Estimates for ideal, clean interfaces

With ML-estimated r2SCAN+rVV10, we obtain for In(101)/Ta2O5(110) (remark: this method failed a lab check: a work of adhesion's change between two substrates) a work of separation of 0.82 J/m2.
Calculations on F-43m NiMnSb(111) on R-3m KYS2(0001) with ML-estimated r2SCAN+rVV10 (remark: this method failed a lab check: work of separation) yield a work of separation of 0.5 J/m2.
With ML-estimated r2SCAN+rVV10, we obtain for Pm-3n Nb3Ge(110) with a Fm-3m CoSi2(110) overlayer a work of separation of 4.42 J/m2.
With ML-estimated r2SCAN+rVV10, we obtain for P4/mmm BaNb7O9(001) on P42/mnm MgF2(100) (remark: this method failed a lab check: work of separation) a work of separation of 0.71 J/m2.
Calculations on Pm-3m Ba3SnO(111) with an Immm Nb3B4(001) overlayer with ML-estimated r2SCAN+rVV10 yield a work of separation of 1.92 J/m2.
With ML-estimated r2SCAN+rVV10, we obtain for R-3m BaTiF6(01-12) with a P4/nmm InBi(001) overlayer (remark: this method failed a lab check: work of separation) a work of separation of 0.26 J/m2.
Calculations on Pm-3m PbTiO3(100) with a Fd-3m Si(111) overlayer with ML-estimated r2SCAN+rVV10 yield a work of separation of 1.71 J/m2.
Calculations on P-3m1 CaI2(0001) with a Fm-3m Pb(110) overlayer with ML-estimated r2SCAN+rVV10 (remark: this method failed a lab check: work of separation) yield a work of separation of 0.21 J/m2.